Estimates for ideal, clean interfaces

InGaP₂ (112) [zincblende (110)]/barium magnesium fluoride (010) interface by ML-estimated r2SCAN+rVV10 => work of separation 0.66 J m-2
R-3 Ba2BiSbO6(10-11) on Cmc21 Ge2ON2(100) by ML-estimated r2SCAN+rVV10 => work of separation 1.17 J m-2
P42/mnm CoGa3(001) on Fm-3m NbN(100) by ML-estimated r2SCAN+rVV10 => work of separation 2.16 J m-2
ruthenium aluminide (100)/rubidium iodide (110) interface by ML-estimated r2SCAN+rVV10 (remark: this method failed a lab check: work of separation) => work of separation 0.89 J m-2
rhombohedral molybdenum disulfide (0001)/copper indium telluride (103) interface by ML-estimated r2SCAN+rVV10 => work of separation 0.19 J m-2
praseodymium oxytelluride (103)/RbTmS₂ (101̄4) interface by ML-estimated r2SCAN+rVV10 => work of separation 1.16 J m-2
ditantalum silicide (211)/beryllium oxide (112̄0) interface by ML-estimated r2SCAN+rVV10 (remark: this method failed a lab check: work of separation) => work of separation 0.82 J m-2
ytterbium (110)/Sm₂O₂Se (011̄1) interface by ML-estimated r2SCAN+rVV10 (remark: this method failed a lab check: work of separation) => work of separation 1.56 J m-2
titanium trialuminide (001)/lithium hydroxide (001) interface by ML-estimated r2SCAN+rVV10 (remark: this method failed a lab check: work of separation) => work of separation 0.54 J m-2
vanadium phosphide (101̄0)/zirconium trialuminide (001) interface by ML-estimated r2SCAN+rVV10 => work of separation 2.64 J m-2
palladium diantimonide (110)/body-centered cubic tungsten (100) interface by ML-estimated r2SCAN+rVV10 => work of separation 3.86 J m-2
Nb₃Au (111)/scandium monosilicide (010) interface by ML-estimated r2SCAN+rVV10 => work of separation 2.87 J m-2
TbMg (100)/SrPd₅ (0001) interface by ML-estimated r2SCAN+rVV10 => work of separation 3.98 J m-2
Fm-3m HoTe(100) on Fm-3m Rh(111) by ML-estimated r2SCAN+rVV10 => work of separation 2.85 J m-2
Fm-3m SrO(100) on Fm-3m CdF2(110) by ML-estimated r2SCAN+rVV10 => work of separation 1.53 J m-2
ruthenium (101̄1)/pentaniobium trisilicide (101) interface by ML-estimated r2SCAN+rVV10 => work of separation 5.39 J m-2